Properties predicted by machine learning (not first-principles results):

We ran ML-r²SCAN+U on trigonal Li₂MnO₂ (P3̄m1) (at 300 K) and found that its isotopically pure lattice thermal conductivity is 7.4 W/m-K.